Machine-learning estimates, not calculations

Formula & Method & Remark & Work of separation W$_{sep}$ [J/m^2] \\
\hline
cubic LaP (100) covered by marcasite-type CuSe$_{2}$ (010) & surrogate r2SCAN+rVV10 & this method failed a lab check: work of separation & 0.81 \\
Pm-3m ZrIr3(111) on Pnma Ni2Ge(001) & surrogate r2SCAN+rVV10 & - & 4.33 \\
cubic PbS (100) covered by cubic HfO$_{2}$ (111) & surrogate r2SCAN+rVV10 & - & 0.53 \\
Cmcm Y3Ge4(001) on Im-3m W(100) & surrogate r2SCAN+rVV10 & - & 3.46 \\
Heusler Co$_{2}$MnSn (110) covered by fcc Ac (111) & surrogate r2SCAN+rVV10 & - & 2.47 \\
hexagonal TaSi$_{2}$ (0001) covered by NaTl-type LiGa (110) & surrogate r2SCAN+rVV10 & - & 2.04 \\
cubic CoGa (110) covered by tetragonal NbPd$_{3}$ (001) & surrogate r2SCAN+rVV10 & - & 4.22 \\
cubic YPt$_{3}$ (110) covered by cubic ScPt (111) & surrogate r2SCAN+rVV10 & - & 4.6 \\
I4/mcm Ta2Si(211) on Im-3m Na(111) & surrogate r2SCAN+rVV10 & - & 1.29 \\
P42/mnm MnF2(100) on Pnma SrCaSn(100) & surrogate r2SCAN+rVV10 & - & 1.52 \\
Fm-3m La(111) on R-3m CaCN2(01-12) & surrogate r2SCAN+rVV10 & this method failed a lab check: work of separation & 0.85 \\
cubic RbCl (110) covered by fcc Ag (110) & surrogate r2SCAN+rVV10 & this method failed a lab check: work of separation & 0.39 \\